Estimates, from a fitted model

Columns: ML-estimated melting temperature T_m [K]; ML-estimated thermal conductivity k [W/(m K)]; ML-estimated atomic volume [Å^3]
YZr 1683 16.1 27.8
SmAgSe2 1438 0.85 25.0
Ho2EuGa2Zn2 1239 9.8 23.2
Cd₀.₁₉Co₂.₈₁O₄ 1742 8.9 9.42
Cl₁₈LaRb₃Ti₃ 657 0.61 28.4
Br₆Li₃Tb 834 0.62 25.9
Zr₀.₁Ta₀.₉C₀.₉₄ 3844 36.9 11.23
CsH₈N₃ [C222₁] 462 1.88 11.06